Rough figures, taken from calculations and perturbed at random

According to approximate HSE06, a complex of the S_N substitutional defect and one Al atom in place of a host Ga atom at nearest-neighbour separation in wurtzite GaN has a complex binding energy for total charge +1 of 0.14 eV. At the approximate HSE06 level, the first-neighbour pair formed by Mg substituting for Ti and the Sr vacancy in tetragonal SrTiO3 (remark: sensitive to the host's soft mode; the perfect host can distort, which the reference lacks; the host may rearrange around Mg_Ti–v_Sr(0); Mg_Ti–v_Sr(-4) may not be converged) shows a transition level above valence band (0/-4) of 1.41 eV. According to approximate HSE06, substitutional Sc on the Hf sublattice paired with substitutional Ti on the Hf sublattice in polar orthorhombic HfO2 (remark: the host may rearrange around Sc_Hf–Ti_Hf(+1)) has a location of ε(+1/0) above the valence band edge of 0.68 eV. According to approximate HSE06, a vacancy of Zn next to a vacancy of Zn in wurtzite ZnO (remark: the host may rearrange around v_Zn–v_Zn(0)) has a binding energy (positive if they attract) (between neutral defects) of 2.46 eV. At the approximate HSE06 level, the C_O-F_O complex in Hf0.5Zr0.5O2 in hafnia's polar orthorhombic form, with Hf and Zr in alternate (001) planes (remark: the host may rearrange around C_O–F_O(+5)) shows a ε(+5/+3) − E_V of 3.28 eV. According to approximate HSE06, Fe on Al's site in α-Al2O3 has a transition level below conduction band (+2/+1) of 7.82 eV. According to approximate HSE06, a complex of substitutional P on the Ge sublattice and substitutional P on the Ge sublattice in quartz-type GeO2 has a binding energy at E_F = the host's own trapped hole's level of -1.49 eV. According to approximate HSE06, a nearest-neighbor pair of a Mg atom occupying a B site and a Mg atom occupying a B site in bulk hexagonal BN (remark: the host may rearrange around Mg_B–Mg_B(+1); Mg_B–Mg_B can rearrange into a lower defect) has a binding energy (positive if they attract) (Mg_B(0) + Mg_B(+1) → Mg_B–Mg_B(+1)) of 2.97 eV. At the approximate HSE06 level, the nearest-neighbour pair of the Al vacancy and the Sr-on-La substitution in rhombohedral LaAlO3 (remark: the host may rearrange around Sr_La–v_Al(0)) shows a 0/-4 level below the conduction band minimum of 4 eV. At the approximate HSE06 level, a nearest-neighbor pair of Y at a Ca site and substitutional La on the Ca sublattice in CaF2 (Fm-3m) shows a binding energy (positive if they attract) (La_Ca(0) + Y_Ca(+1) → La_Ca–Y_Ca(+1)) of -0.28 eV. According to approximate HSE06, Ti-site Al with an adjacent Ti vacancy in charge state -5 in rutile TiO2 (remark: The guest and the vacancy have formal charges of one sign, so they may repel, and be kept together only by the definition) has a rate-limiting migration barrier (in all three dimensions) of 1.34 eV. According to approximate HSE06, a complex of a V_Al vacancy and an As vacancy in zinc-blende AlAs (F-43m) has a E(0/-2) − E_VBM of 0.95 eV. According to approximate HSE06, the F_i-H_i pair in monoclinic ZrO2 (P21/c) (remark: F_i–H_i can rearrange into a lower defect; F_i can rearrange into a lower defect) has a Fermi-level-dependent binding energy at mid-gap of 1.1 eV. At the approximate r2SCAN level, interstitial Fe in charge state +3 in Y2O3 (bixbyite, unpaired electrons: 5) shows a migration barrier (in all three dimensions) of 1.17 eV. According to approximate HSE06, the 1NN complex of the O_i defect with an interstitial C atom in 4H-SiC has a defect-pair binding energy for C_i(+1) + O_i(0) → C_i–O_i(+1) of 2.71 eV. At the approximate HSE06 level, migration of interstitial Zn in BeO (P63mc) (wurtzite, charge 0) shows a migration barrier (within the (0 0 1) plane) of 1.26 eV. At the approximate HSE06 level, the In_Ga substitutional defect adjacent to one Li atom in place of a host Ga atom in β-Ga2O3 shows a complex binding energy for total charge -1 of -0.08 eV. At the approximate HSE06 level, Cd on the Mg site paired with a Mg vacancy in the -2 charge state in MgO (rock-salt) shows a migration energy (in all three dimensions) of 2.29 eV. According to approximate HSE06, Sn migration by the interstitial mechanism in GaP (F-43m) (zinc-blende, charge 0) has a long-range migration barrier (in all three dimensions) of 0.82 eV. According to approximate HSE06, Be on Ga's site next to Ga on Sb's site in zinc-blende GaSb (remark: Ga_Sb(0) may not be converged) has a binding energy, neutral complex from neutral partners of -0.39 eV. According to approximate r2SCAN, Zr migration by the interstitial mechanism in La2O3 (P-3m1) (hexagonal, charge +4) has a kinetic barrier to long-range diffusion (within the (0 0 1) plane) of 1.24 eV. According to approximate HSE06, a nearest-neighbor pair of a vacant Ga site and Li replacing a Zn atom in InGaZnO4 (P2/m) (an ordered alloy) (remark: Li_Zn–v_Ga(0) can rearrange into a lower defect; Li_Zn–v_Ga can rearrange into a lower defect; the host may rearrange around v_Ga(0); v_Ga can rearrange into a lower defect) has a binding energy (positive if they attract) (Li_Zn(0) + v_Ga(0) → Li_Zn–v_Ga(0)) of 1.59 eV. According to approximate HSE06, a complex of the Si_In substitutional defect and the Ga_In substitutional defect at nearest-neighbour separation in bixbyite In2O3 has a location of ε(+2/+1) above the valence band edge of 1.35 eV. According to approximate HSE06, silver in place of one zinc atom next to a missing zinc atom in zinc-blende ZnS (remark: the host may rearrange around Ag_Zn–v_Zn(0); Ag_Zn–v_Zn can rearrange into a lower defect) has a thermodynamic charge transition level (0/-1) from the valence band of 0.64 eV. According to approximate HSE06, a Fe atom at an interstitial site beside a Zn atom occupying a Si site in silicon (remark: at or just beyond a band edge in HSE06) has a E(+1/0) − E_VBM of -0.05 eV. At the approximate HSE06 level, Ga on Ge's site next to Sb on Ge's site in germanium shows a binding energy at E_F = mid-gap of 0.53 eV. According to approximate r2SCAN, Ni interstitial with charge +2 in ZrSiO4 (I41/amd) (zircon-type, unpaired electrons: 2) has a long-range migration barrier (along [0 0 1]) of 0.22 eV. At the approximate HSE06 level, the -1 state of B in interstitial configuration in β-Si3N4 shows a diffusion barrier (along [0 0 1]) of 0.84 eV. According to approximate HSE06, Mg in place of one Al atom paired with interstitial H in w-AlN has a position of the +1/0 level above the VBM of -0.11 eV. According to approximate HSE06, Cu at an interstitial site in the first coordination shell of Zr at a site normally held by Si in low quartz (SiO2) has a location of ε(+2/+1) above the valence band edge of 1.29 eV. At the approximate HSE06 level, the F_S-V_Mo complex in 2H-MoS2 shows a thermodynamic charge transition level (0/-1) from the valence band of 0.36 eV. According to approximate HSE06, Cu on Ga's site next to O on As's site in zinc-blende GaAs has a (0/-1) level measured from the valence band maximum of -0.28 eV.